Neither calculated nor measured, every value below is a machine-learned model's estimate of what the named method would find. Some random noise has been added.

[estimated r2SCAN meta-GGA] The bulk-to-interface transfer energy (dopant energy at the best interface site minus that in the semiconductor) for an interstitial Ti atom at the Hf₀.₆Mg₀.₄O₁.₆/silicon(100) interface (remark: an idealized interface; a learned potential made the glass) is -0.70 eV.
For reference, the estimated r2SCAN+rVV10 interfacial work of separation (both surfaces relaxed, impurity retained by the one that binds it more strongly) for the platinum(001)/silicon nitride (0001) (β-silicon nitride type) junction incorporating 10.0 atoms/nm² of S (remark: this method failed its lab check) is 0.7 J/m^2.
Going by estimated r2SCAN+rVV10, the relaxed film-substrate work of separation for gold(001) on FeB-structured titanium monosilicide (110) with a sheet density of 1.3e15 Cl atoms per cm² where the two meet (remark: this method has passed no lab check, and failed one on pairs that react) should be about 0.79 J/m^2.
Entry for ruthenium(0001) in contact with rhombohedral perovskite-structured lanthanum aluminate (101̄0) across an interface containing N at a dose of 7.1e14 cm^-2 (remark: this method failed a lab check: a work of adhesion's change between two substrates): estimated r2SCAN+rVV10 relaxed separation energy per unit area = about 1.1 J/m^2.
Based on estimated HSE06 hybrid DFT, the association energy for neutral pair from neutral constituents (positive = bound) for the Ca(Si)-O(i) associate in zinc-blende SiGe (F-43m, modeled as an ordered alloy) is estimated at about 1.35 eV.
Applied to the Sc_Ga–Ag_i center in IGZO (P2/m, monoclinic, an ordered alloy), estimated HSE06 hybrid DFT gives the pair binding energy (positive = bound) for neutral pair from neutral constituents as 0.8 eV.
Here the best-site segregation energy (interface minus semiconductor interior) for a single Na interstitial at the junction of Zr₅Si₃ and silicon(111) (remark: an idealized interface) is given by estimated r2SCAN meta-GGA as -1.06 eV.
Estimated binding energy of the complex (energy released on pairing) for neutral defects for a defect pair of vanadium substituting for gallium and tellurium substituting for arsenic in zinc-blende gallium monoarsenide (estimated HSE06 hybrid DFT): 0.8 eV.
Estimated r2SCAN meta-GGA predicts the relaxed separation work for the lanthanum(111)/anti-rutile-structured dititanium nitride (101) boundary decorated with H at a dose of 9.7e14 cm^-2 (remark: not checked against measurements) to be 1.7 J/m^2.
The short answer is that the estimated HSE06 hybrid DFT pair binding energy (positive means attraction) for neutral defects for Ag<sub>Ge</sub>–Fe<sub>i</sub> in α-Ge is 1.6 eV.
Here the interfacial work of separation (both surfaces relaxed, impurity retained by the one that binds it more strongly) for the gold(111)/rutile-structured ruthenium dioxide (110) junction incorporating O at 0.33 monolayer coverage (remark: this method has passed no lab check, and failed one on pairs that react) is given by estimated r2SCAN+rVV10 as about 0.9 J/m^2.
Estimated best-site segregation energy (interface minus semiconductor interior) for an extra Cu atom between lattice sites in the interfacial region of titanium monosilicide/SiGe(100) (remark: an idealized interface) (estimated r2SCAN meta-GGA): -1.8 eV.
The value we adopt for the estimated HSE06 hybrid DFT total cluster binding energy of a monovacancy with two C and two Ge substituted in its first shell in diamond cubic Si (remark: all defects neutral) is 2.1 eV.
With estimated HSE06 hybrid DFT, the binding energy of the complex (positive = bound) for neutral pair from neutral constituents for a vacancy of N next to Co on B's site in h-BN (P63/mmc) is 3.9 eV.
The estimated r2SCAN+rVV10 interfacial work of separation (both surfaces relaxed, impurity retained by the one that binds it more strongly) for gold(001) in contact with gallium oxide (010) (β-gallia type) across an interface containing C at 0.50 monolayer coverage (remark: this method failed a lab check: a work of adhesion's change between two substrates) is 0.9 J/m^2.
System: the complex formed when an interstitial Mn atom joins a single C3V defect in silicon (remark: all defects neutral); functional: estimated HSE06 hybrid DFT; stepwise interstitial binding energy: about 3.1 eV.
System: Zn_Al-Cu_i in alpha-Al2O3 (R-3c); functional: estimated HSE06 hybrid DFT; pairing energy (neutral defects, energy cost of separating the pair): 6.3 eV.
For the segregation energy (best interface site versus semiconductor bulk, negative values favour pile-up) for the YGe/silicon(100) heterointerface hosting S on a host lattice site (remark: an idealized interface), the estimated r2SCAN meta-GGA value is about -3.2 eV.
